Estimated by a model fitted to DFT

1. WSi₂ (001) on Mn₃Ga (001): ML-estimated r2SCAN+rVV10 work of separation (WoS) 3.47 J/m^2
2. IrO₂ (100) on BeSe (110): ML-estimated r2SCAN+rVV10 (remark: this method failed a lab check: work of separation) work of separation (WoS) 1.71 J/m^2
3. TiIr₃ (100) on Sn (110): ML-estimated r2SCAN+rVV10 work of separation (WoS) 3.39 J/m^2
4. Y (0001)–Ti-ended TiB₂ (0001) interface: ML-estimated r2SCAN+rVV10 (remark: this method has passed no lab check, and failed one on pairs that react) interfacial cleavage energy 3.17 J/m^2
5. ThGe (100) on In (001): ML-estimated r2SCAN+rVV10 work of separation (WoS) 1.27 J/m^2
6. TbAs (100) on V₃Sb (110): ML-estimated r2SCAN+rVV10 work of separation (WoS) 3.03 J/m^2
7. TlAgTe (001) on GaAsO₄ (0001): ML-estimated r2SCAN+rVV10 work of separation (WoS) 0.97 J/m^2
8. Be (101̄0) on Cu (110): ML-estimated r2SCAN+rVV10 work of separation (WoS) 3.32 J/m^2
9. Cd (0001)–SrSnO₃ (001) interface: ML-estimated r2SCAN+rVV10 (remark: this method failed a lab check: a work of adhesion's change between two substrates) interfacial cleavage energy 0.91 J/m^2
10. Mg (0001)–Ti-ended Ti₃SiC₂ (0001) interface: ML-estimated r2SCAN+rVV10 (remark: this method has passed no lab check, and failed one on pairs that react) interfacial cleavage energy 2.58 J/m^2
11. LuRh₂ (110) on WP₂ (021): ML-estimated r2SCAN+rVV10 work of separation (WoS) 4.02 J/m^2
12. Im-3m Li(100) on Pm-3m HfRu(100): ML-estimated r2SCAN+rVV10 work of separation (WoS) 2.63 J/m^2
13. Fm-3m Pt(111) on R-3c Fe2O3(01-12): ML-estimated r2SCAN+rVV10 (remark: this method failed a lab check: work of separation) work of separation (WoS) 1.83 J/m^2
14. Zr₅Te₄ (110) on Ti₆Ge₅ (010): ML-estimated r2SCAN+rVV10 work of separation (WoS) 1.37 J/m^2
15. CuSe₂ (010) on KSmS₂ (101̄4): ML-estimated r2SCAN+rVV10 (remark: this method failed a lab check: work of separation) work of separation (WoS) 0.4 J/m^2
16. Sr (001)–rock salt-structured TaN (001) interface: ML-estimated r2SCAN+rVV10 (remark: this method has passed no lab check, and failed one on pairs that react) interfacial cleavage energy 1.27 J/m^2
17. Pnma Sr3GeO(010) on I222 Ag2BaSnS4(001): ML-estimated r2SCAN+rVV10 work of separation (WoS) 1.07 J/m^2
18. I-42m Cu2CdSnTe4(001) on P213 FeSi(100): ML-estimated r2SCAN+rVV10 work of separation (WoS) 1.74 J/m^2
19. Pm-3m HoTl(111) on Pm-3m NbIr3(111): ML-estimated r2SCAN+rVV10 work of separation (WoS) 3.58 J/m^2
20. ZrMo₂ (111) on NbGa₃ (001): ML-estimated r2SCAN+rVV10 work of separation (WoS) 4.43 J/m^2
21. Pd (111) on Nb₂B₃ (010): ML-estimated r2SCAN+rVV10 work of separation (WoS) 4.92 J/m^2
22. TmTl (100) on SrSn (010): ML-estimated r2SCAN+rVV10 work of separation (WoS) 1.3 J/m^2
23. AuZn (111) on TiTc (110): ML-estimated r2SCAN+rVV10 work of separation (WoS) 3.47 J/m^2
24. I4/mmm Y2BiO2(103) on I4/mcm Ta2Si(101): ML-estimated r2SCAN+rVV10 work of separation (WoS) 1.95 J/m^2
25. CoGe (001) on Mg₂Ge (110): ML-estimated r2SCAN+rVV10 (remark: this method failed a lab check: work of separation) work of separation (WoS) 2.24 J/m^2
26. Ca (111) on CaS (100): ML-estimated r2SCAN+rVV10 (remark: this method failed a lab check: work of separation) work of separation (WoS) 0.55 J/m^2
27. PdGe (011) on AgScO₂ (011̄2): ML-estimated r2SCAN+rVV10 (remark: this method failed a lab check: work of separation) work of separation (WoS) 0.9 J/m^2
28. Os(0001) on LaAlO3(11−20) (rhombohedral perovskite structure): ML-estimated r2SCAN+rVV10 (remark: this method failed a lab check: a work of adhesion's change between two substrates) interfacial cleavage energy 1.54 J/m^2
29. Fd-3m LiZn(110) on Fm-3m Pd(100): ML-estimated r2SCAN+rVV10 work of separation (WoS) 3.69 J/m^2
30. HfN (100) on Lu₂Ti₂O₇ (100): ML-estimated r2SCAN+rVV10 (remark: this method failed a lab check: work of separation) work of separation (WoS) 1.81 J/m^2
31. YP (100) on Zr₅Al₃C (101̄0): ML-estimated r2SCAN+rVV10 work of separation (WoS) 1.75 J/m^2
32. Pmmn Ag3Sn(001) on C2/m Ga2O3(100): ML-estimated r2SCAN+rVV10 (remark: this method failed a lab check: work of separation) work of separation (WoS) 0.53 J/m^2